formula & symmetry & system & theory & remark & result \\
\hline
a-Si0.63Al0.37O1.58N0.16 & - & - & an ML model of a learned potential & - & density 2.48 g cm⁻³ \\
Au2Ni4Nb4Ta3Sc5 & R-3 & - & ML-DFT (r2SCAN) & - & formation energy per atom -0.27 eV per atom \\
In2Mg9Ba & I41/amd & - & ML-DFT (r2SCAN) & - & Drude plasma energy ħΩ_p 2.94 eV \\
amorphous Zr73Ca27 oxide & - & - & ML-r2SCAN+rVV10 & a learned potential made the glass & energy of formation -3.59 eV per atom \\
SnCdCu2Se3S & Cm & N_Se defect, in the growth regime where the defect forms most readily & ML-r2SCAN with HSE06 band edges & further charges may be stable & energy of defect formation with the Fermi level at the gap centre 3.09 eV \\
RhV8 & I4/mmm & - & ML-DFT (r2SCAN) & - & B_0 208 GPa \\
hexagonal Ho (10-10) on top of cubic RbF (100) & - & - & ML-r2SCAN+rVV10 & this method failed a lab check & ideal work of separation (W_sep) 0.66 J/m² \\
Cr3BeMg2La9S21 & P-1 & - & ML-r2SCAN and HSE06 & - & electronic part of the relative permittivity (ε_el) 6.77 \\
a-Bi2O3–Al2O3 (54 mol% Bi2O3, 46 mol% Al2O3) & - & - & ML-r2SCAN+rVV10 & a learned potential made the glass & density 6.65 g cm⁻³ \\
a-HfO2–P2O5–B2O3–ZrO2 (76.3 mol% HfO2, 10.4 mol% P2O5, 5.2 mol% B2O3, 8.1 mol% ZrO2) & - & - & ML-r2SCAN+rVV10 & a learned potential made the glass & modulus of elasticity 112 GPa \\
amorphous Ga73Mg27 oxynitride with 47% N & - & - & ML-DFT (r2SCAN) & a learned potential made the glass & ε_s 11.9 \\
Hg0.375Cd0.125Mg0.5Te/InSb interface grown on InSb(110) & - & - & ML-HSE06 with spin–orbit coupling & this method failed a lab check & valence band step from InSb to Hg0.375Cd0.125Mg0.5Te -0.79 eV \\
BaBr2O4 & Ccce & - & ML-r2SCAN+rVV10 & - & CBM effective mass 0.84 mₑ \\
(011)-oriented Pt9In4Er2Sr7 surface & Amm2 & - & ML-RPBE & - & energy of oxygen adsorption with the revised Perdew–Burke–Ernzerhof (RPBE) functional -0.99 eV \\
MnMoSi4 & P3m1 & - & ML-DFT (r2SCAN) & - & formation energy per atom -0.22 eV per atom \\
BaTi8O16 & I-4 & - & ML-r2SCAN+U & - & CBM effective mass 7.3 mₑ \\
Y3LaGa24 & Cmmm & - & ML-DFT (r2SCAN) & - & Drude plasma energy ħΩ_p 4.75 eV \\
AlSCl & F-43m & - & ML-DFT (r2SCAN) & - & hole effective mass m_p* 1.89 mₑ \\
bcc elemental chromium & - & isolated Au solute atom & ML-DFT (r2SCAN) & - & heat of solution with respect to the pure elemental solute 1.01 eV \\
silicon monophosphide (SiP) & P-6m2 & P–Si antisite pair, charge: 0 & ML-DFT (r2SCAN) & - & swap energy ΔE_swap for two nearby atoms 1.07 eV \\
fluorite-type NiSi2 (111) on top of hexagonal Sr3GaN3 (0001) & - & - & ML-r2SCAN+rVV10 & this method failed a lab check & ideal work of separation (W_sep) 1.84 J/m² \\
Au(001) on LiGaO2(010) (β-NaFeO2 structure) & - & - & ML-r2SCAN+rVV10 with HSE06 band edges & - & electron Schottky barrier 2.20 eV \\
CaSn6Ge24MnTe32 & Cm & - & ML-hybrid DFT (HSE06) & - & estimated E_gap 0.53 eV \\
RhNdCaI3 & P3m1 & - & ML-DFT (r2SCAN) & - & B_0 14.9 GPa \\